{"formula": "Pb2PSe", "sg": "Cm", "xc": "ML-r2SCAN+rVV10", "formation energy [eV/atom]": -0.28}
{"formula": "Mg3CuTc2", "sg": "Fd-3m", "xc": "ML-r2SCAN", "formation energy [eV/atom]": 0.05}